Surrogate-model predictions

Formula & Space group & System & Functional & Result \\
\hline
Si & Fd-3m & interstitially diffusing Ge [+1], diamond-cubic & estimated r2SCAN & migration energy 0.79 eV \\
zinc-blende ZnS & - & interstitial Y in charge state +3 & ML-predicted r2SCAN & migration energy 1.45 eV \\
zinc-blende GaAs & - & interstitial O atom in the -2 charge state & estimated r2SCAN & energy barrier for diffusion (excluding formation) 1.71 eV \\
W & Im-3m & Sb on W moving with a neighbouring V_W, bcc & ML-r2SCAN & diffusion barrier 2.19 eV \\
CdTe & - & C atom at an interstitial site in the -1 charge state, zinc-blende & estimated HSE06 & diffusion barrier 0.89 eV \\
4H-SiC & - & Co_i carrying total charge +3 & ML-estimated HSE06 & diffusion barrier 3.23 eV \\
zinc-blende BAs & - & mobile interstitial Ru carrying total charge 0 & ML-estimated r2SCAN & kinetic barrier to long-range diffusion 1.92 eV \\
Au & - & Pd substituting Au and migrating via a Au vacancy, fcc & ML-predicted r2SCAN & diffusion barrier 0.97 eV \\
BN & F-43m & Cr interstitial in the 0 charge state, zinc-blende & ML-estimated r2SCAN & activation energy for migration 1.89 eV \\
fcc Ir & - & Zn on Ir moving with a neighbouring V_Ir & ML-predicted r2SCAN & migration barrier 2.35 eV \\
ZnTe & F-43m & vacancy-mediated Mo_Zn (V_Zn partner) with charge 0, zinc-blende & surrogate HSE06 & migration barrier 1.65 eV \\
GeO2 & P3121 & Mn migration by the interstitial mechanism, α-quartz, charge 0 & surrogate r2SCAN & activation energy for migration 0.36 eV \\
C & Fd-3m & Zr(i) in charge state +4, diamond-cubic & ML-predicted r2SCAN & rate-limiting migration barrier 2.56 eV \\
zinc-blende GaP & - & W_i, q = +1 & surrogate HSE06 & energy barrier for diffusion (excluding formation) 1.13 eV \\
TiO2 & - & Si interstitial carrying total charge +2, rutile & ML-predicted HSE06 & migration barrier 1.14 eV \\
HfO2 & P21/c & -1 state of N in interstitial configuration, monoclinic & estimated r2SCAN & energy barrier for diffusion (excluding formation) 1.91 eV \\